Read every value below as a machine-learned estimate of what the stated method would give, not as a calculation or measurement. Some random noise has been added.

ML-predicted HSE06 predicts the binding energy (positive if they attract) (between neutral defects) for O on N's site next to interstitial Co in h-BN (P63/mmc) to be 1.8 eV.
In the case of GaN(101̄0) (wurtzite type) covered first with Cl at 9.1 atoms per nm² and then with CuZn(110) (remark: not checked against measurements), the relaxed interfacial work of separation from ML-predicted r²SCAN is 0.1 J/m2.
The predicted binding energy (positive if they attract) (between neutral defects) for a vacancy of Si next to vanadium on Zr's site in ZrSiO4 (I41/amd), using ML-predicted HSE06, is about 5.9 eV.
We consider Si-site Y complexed with F at an interstitial site (Y_Si–Fᵢ) in zinc blende Si₀.₅Ge₀.₅ (F4̄3m, an ordered alloy), for which the ML-predicted HSE06 binding energy of the complex for neutral defects (energy released on pairing) is 1.7 eV.
With the ML-predicted HSE06 functional, the binding energy (positive if they attract) (between neutral defects) for a substitutional iron impurity complexed with a substitutional oxygen impurity in α-germanium works out to 1.7 eV.
Result for a vacancy of Ge next to interstitial Mn in zinc-blende SiGe (F-43m, an ordered alloy), ML-predicted HSE06 level, E_b (energy released on pairing) for neutral defects: about 2.9 eV.
For the Au(111)/Nb₂O₅(111) (B-type pentoxide type) stack with C at a coverage of 1/4 ML between the layers (remark: this method failed a lab check: a work of adhesion's change between two substrates), the ML-predicted r2SCAN+rVV10 relaxed film-substrate work of separation is 0.4 J/m2.
The ML-predicted HSE06 number for the complex binding energy for neutral pair from neutral constituents (positive = bound) of a phosphorus–hafnium defect pair (P_Si–Hfᵢ) in zinc-blende SiGe (an ordered alloy) is 0.86 eV.
We report the ML-predicted HSE06 incremental binding energy (separate cluster and interstitial minus the combined complex, all neutral) for the Pt_i defect held at the Sn2V cluster in α-germanium as 3.3 eV.
For the best-site segregation energy (interface minus semiconductor interior) for the C_i defect at the boundary between Si(001) and a film of CaO (remark: an idealized interface; a learned potential made the glass), the ML-predicted r²SCAN value is -0.8 eV.
Modelling As on the Mo site complexed with W on the Mo site (AsMo–WMo) in 2H-molybdenum(IV) sulfide (P6₃/mmc, #194) with ML-predicted HSE06, one finds that the binding energy E_b (> 0 is attractive) for neutral pair from neutral constituents is about 0.5 eV.
The ML-predicted r²SCAN functional places the relaxed interfacial work of separation for Au(001)/ScB₂(101̄1) (aluminium diboride type) with C impurities at 5.7e14 cm⁻² between film and substrate (remark: not checked against measurements) at 1.3 J/m2.
For the Co–Zn complex (Co<sub>Ga</sub>–Zn<sub>i</sub>) in zinc-blende gallium(III) arsenide, ML-predicted HSE06 gives the binding energy of the complex (positive means attraction) for neutral defects as 1.24 eV.
Here the segregation energy (best interface site versus semiconductor bulk, negative values favour pile-up) for interstitial Nb located at the Si(001)/ZrOs boundary (remark: an idealized interface) is given by ML-predicted r²SCAN as about -1.74 eV.
The ML-predicted r²SCAN value of the segregation energy for Zn on a host lattice site where TaIr₃ meets Si(110) (remark: an idealized interface) is -2.7 eV.
With exchange and correlation described by ML-predicted HSE06, the association energy (energy cost of separating the pair) for neutral defects for a vacancy of Hf next to interstitial Mn in HfZrO4 (Pc, an ordered alloy) is about 9.68 eV.
